Cr₂GeB₂ (112) surface (space group Cmmm) | ML-r2SCAN | work function 4.71 eV
YB₄(110) (P4/mbm)/CoSi₂(111) (Fm3̄m) | ML-r2SCAN+rVV10 (remark: this method failed a lab check) | ideal work of separation 3.07 J m⁻²
TaIrO₄ (space group I4₁md) | ML-HSE06 | predicted energy gap 2.53 eV
Y3Hf4Zr5Ge4O3 (space group Cmm2), Zr and Y on each other's sites, charge: 0 | ML-r2SCAN | antisite pair formation energy (nearby sites) 0.19 eV